Within ML-r2SCAN meta-GGA, Sc₆Pt₂O (P2₁/c, monoclinic) is found to have a Drude plasma frequency of 1.54 eV. The (111) face of YCd (Pm3̄m, cubic) was studied in ML-r2SCAN meta-GGA, where its specific surface energy equals 1.20 J m-2. Within ML-r2SCAN+rVV10, Pb(001) on NaCl(110) (rock salt structure) (remark: this method failed a lab check) is found to have a work of interfacial separation per unit area of 0.26 J m-2. Ho₃NbO₇ (C222₁, orthorhombic) was studied in ML-HSE06 hybrid DFT (remark: 4f levels left out), where its predicted band gap Eg equals 4.39 eV. Within ML-r2SCAN+rVV10, the (211) face of Mo₅NiP₂ (Ima2, orthorhombic) is found to have a specific surface energy of 2.61 J m-2. Ba₆Sr₆Mn₅Pd₅O₃₂ (P2₁, monoclinic) was studied in ML-HSE06 hybrid DFT, where its high-frequency dielectric constant ε∞ equals 5.41. Within ML-r2SCAN meta-GGA, the interface between largely disordered Sc₃Pt and ZrO₂ (remark: a learned potential made the glass; this method failed a lab check) is found to have an effective metal work function of 3.52 eV. the Si(110) (Fd3̄m)/ZnCN₂(110) (I4̄2d) interface was studied in ML-r2SCAN+rVV10 with HSE06 band edges, where its valence band offset Ev(film) − Ev(substrate) equals 2.13 eV. Rh2Sc3 (I4/mmm) was studied in ML-r2SCAN+rVV10, where its shear modulus equals 47.4 GPa. Within ML-r2SCAN with HSE06 band edges, Zr₂Rh/InAlAs₂(001) (remark: this method failed a lab check) is found to have an n-SBH of 0.41 eV. Within ML-r2SCAN+rVV10, amorphous germanium-tellurium-selenium (62 at.% Ge, 17 at.% Te and 21 at.% Se) (remark: a learned potential made the glass) is found to have a Young's modulus E of 41.2 GPa. Within ML-r2SCAN meta-GGA, a solid solution of gallium in tungsten at a temperature of 600 K is found to have an intergranular segregation free energy of -1.00 eV. ScInO₃ (P6₃cm, hexagonal) was studied in ML-r2SCAN meta-GGA, where its optical dielectric constant calculated with r2SCAN equals 4.41. Within ML-r2SCAN+rVV10, the (011̄2) face of CsYCd₂S₄ (P3̄m1, trigonal) is found to have an E_vac − E_VBM of 5.17 eV. Mo(110) on MgO(110) (rock salt structure) was studied in ML-r2SCAN+rVV10 with HSE06 band edges, where its n-SBH equals 2.58 eV. Within ML-r2SCAN meta-GGA, glassy Bi2O3–Ta2O5 (57 mol% Bi2O3, 43 mol% Ta2O5) (remark: a learned potential made the glass) is found to have an εs of 26.3. Within ML-HSE06 + SOC, the InP/InGaAs (In content 62.5%) heterojunction grown on Al₀.₆₂₅Ga₀.₃₇₅Sb(001) (remark: this method failed a lab check) is found to have a conduction band offset Ec(second layer) − Ec(first layer) of -0.43 eV. Within ML-TASK, LiZrAgAs₂ (Cc, monoclinic) is found to have a predicted band gap Eg of 0.40 eV. A Te interstitial (Teᵢ) in HfTeSe (P2₁3, cubic) (at the defect's most favorable μ limit) was studied in ML-r2SCAN with HSE06 band edges (remark: further charges may be stable), where its defect formation energy with EF halfway between the VBM and CBM equals 2.84 eV. the ZrMo₂O₈(001) (C2/c)/TiCoP(110) (F4̄3m) interface was studied in ML-r2SCAN+rVV10 (remark: this method failed a lab check), where its interface separation energy equals 2.03 J m-2. Within ML-r2SCAN+rVV10, the (101) face of Li₂PbGeS₄ (I4̄2m, tetragonal) is found to have an E_vac − E_VBM of 5.48 eV. Within ML-r2SCAN meta-GGA, BaY2Al6Ag6 (R-3) is found to have a Drude plasma frequency of 3.23 eV. amorphous Sr66La34 oxide was studied in ML-r2SCAN+rVV10 (remark: a learned potential made the glass), where its Young's modulus E equals 56 GPa. Within ML-r2SCAN+rVV10, the CuTe(001) (Pmmn)/Bi₂GeO₅(100) (Cmc2₁) interface (remark: this method failed a lab check) is found to have an interface separation energy of 0.29 J m-2. Paired Hf-on-Ti and Ti-on-Hf antisites in hafnium titanate (I4₁/a, tetragonal) (charge: 0) was studied in ML-r2SCAN meta-GGA, where its swap energy ΔE_swap for two nearby atoms equals 0.94 eV. Within ML-r2SCAN meta-GGA, Nb₃Fe₅CoSn₂Te₃ (I4mm, tetragonal) is found to have a Drude plasma frequency of 1.76 eV. Within ML-r2SCAN+U, BaSr₃Mn₂Mo₂O₁₁ (P1̄, triclinic) is found to have a shear modulus of 67 GPa. WSSe monolayer (Se side down)/PdTe₂ was studied in ML-r2SCAN+rVV10 with HSE06 band edges (remark: this method failed a lab check), where its n-SBH equals 1.37 eV. Within an ML model of the study of a defect (r2SCAN, against HSE06's band edges), a substitutional S impurity at the O site (S_O) in tungstia (Pnma, orthorhombic) (remark: further charges may be stable) is found to have a ΔHf of the defect at EF = E_VBM + Eg/2 in its most favorable growth limit of 0.51 eV. La₂SiCO₆ (P1, triclinic) was studied in ML-r2SCAN meta-GGA, where its mh* equals 4.2 m_e. Ba₃Si₉B₃₆C (R3m, rhombohedral) was studied in ML-r2SCAN meta-GGA, where its high-frequency dielectric constant ε∞ equals 8.6. The Ag vacancy (V_Ag) in KAgPuS₃ (Cmcm, orthorhombic) was studied in ML-r2SCAN with HSE06 band edges (remark: further charges may be stable), where its (0/-1) defect level above the top of the valence band equals 0.28 eV.